At the ML-HSE level, La₂Te₂S (#194) shows a predicted VBM–CBM gap of 1.28 eV.
According to ML-r²SCAN, amorphous B77P18Sr5 oxide (remark: a learned potential made the glass) has a static relative permittivity of 4.37.